Calculated results with some random noise added

baddeleyite-type hafnium oxide, Si_Hf–F_i; approximate HSE (remark: Si_Hf–F_i can rearrange into a lower defect; F_i can rearrange into a lower defect); binding energy of the complex (> 0 is attractive) for Si_Hf^× + F_i′ → (Si_Hf–F_i)′: 0.87 eV